Task: estimate the ML-r2SCAN meta-GGA result for the neutral point defect V_Ga in Ni₄RuGa₅ in P4/mmm, #123 (gallium-rich environment).
Answer: formation energy 0.8 eV

Task: estimate the ML-r2SCAN+U result for the neutral point defect V_F in LuF₃ in R-3c, #167 (fluorine-rich environment).
Answer: formation energy 7.1 eV

Task: estimate the ML-r2SCAN meta-GGA result for a neutral O vacancy in AlRu2O6 in P42/mnm (O-rich).
Answer: formation energy 3.4 eV

Q: What does ML-HSE06 hybrid DFT give for a neutral O vacancy in ZrGeO4 in F-43m (O-rich)?
A: The formation energy is 4.2 eV.

Task: estimate the ML-r2SCAN meta-GGA result for a neutral Y vacancy in YVO4 in I41/a (Y-rich).
Answer: formation energy 15.1 eV

Task: estimate the ML-r2SCAN meta-GGA result for a neutral O vacancy in MgRh2O4 in Fd-3m (O-rich).
Answer: formation energy 3.5 eV

Q: What does ML-r2SCAN meta-GGA give for a neutral C vacancy in CFeSb in F-43m (C-rich)?
A: The formation energy is -0.2 eV.

Q: What does ML-r2SCAN meta-GGA give for the neutral point defect V_O in AcGaO₃ in Pnma, #62 (oxygen-rich environment)?
A: The formation energy is 5.7 eV.

Q: What does ML-r2SCAN meta-GGA give for the neutral point defect V_In in Heusler Pd₂TiIn (indium-rich environment)?
A: The formation energy is 2.1 eV.

Q: What does ML-r2SCAN+rVV10 give for the neutral point defect V_Ag in Ag₂CdSnTe₂Se₂ in C2, #5 (silver-rich environment)?
A: The formation energy is 0.4 eV.

Task: estimate the ML-r2SCAN meta-GGA result for the neutral point defect V_Cr in CrN in Fm-3m, #225 (chromium-rich environment).
Answer: formation energy 3.7 eV

Q: What does ML-r2SCAN meta-GGA give for the neutral point defect V_O in Ba(IO₃)₂ in Pa-3, #205 (oxygen-rich environment)?
A: The formation energy is 1.6 eV.

Q: What does ML-r2SCAN meta-GGA give for the neutral point defect V_N in Zr₃N₄ in C2/m, #12 (nitrogen-rich environment)?
A: The formation energy is 2.8 eV.

Q: What does ML-r2SCANh give for a neutral O vacancy in Ga11AgMnNb3O16 in Cm (O-rich)?
A: The formation energy is 3.8 eV.

Q: What does ML-r2SCAN meta-GGA give for the neutral point defect V_Ge in Ti₂Ge₃Si in Pmma, #51 (germanium-rich environment)?
A: The formation energy is 0.7 eV.

Q: What does ML-r2SCAN meta-GGA give for the neutral point defect V_Ba in Ba₄Al₃Ga₁₀Au₃ in P1, #1 (barium-rich environment)?
A: The formation energy is 3.0 eV.

Task: estimate the ML-r2SCAN meta-GGA result for the neutral point defect Vac_Al in V₄AlH₃ in P6₃/mmc, #194 (aluminum-rich environment).
Answer: formation energy 2.6 eV

Q: What does ML-r2SCAN meta-GGA give for the neutral point defect V_O in CdO₂ in Pa-3, #205 (oxygen-rich environment)?
A: The formation energy is 0.5 eV.

Task: estimate the ML-r2SCAN meta-GGA result for a neutral Sr vacancy in SrAg2Si2 in I4/mmm (Sr-rich).
Answer: formation energy 4.0 eV

Task: estimate the ML-r2SCAN+rVV10 result for the neutral point defect V_Rb in Rb₄Y₃PaS₈ in R-3m, #166 (rubidium-rich environment).
Answer: formation energy 0.9 eV

Q: What does ML-r2SCAN meta-GGA give for a neutral Ti vacancy in Hf13V3Ti16 in Pm-3m (Ti-rich)?
A: The formation energy is 1.3 eV.

Q: What does ML-r2SCAN meta-GGA give for the neutral point defect V_O in LaCo₃Os₄O₁₂ in Im-3, #204 (oxygen-rich environment)?
A: The formation energy is 3.9 eV.

Q: What does ML-r2SCAN meta-GGA give for the neutral point defect V_N in Zr₃Sc₃Ti₁₉N₂₄ in R3m, #160 (nitrogen-rich environment)?
A: The formation energy is 2.0 eV.

Task: estimate the ML-r2SCAN meta-GGA result for a neutral Nb vacancy in Nb5BPN in I4/mcm (Nb-rich).
Answer: formation energy 2.2 eV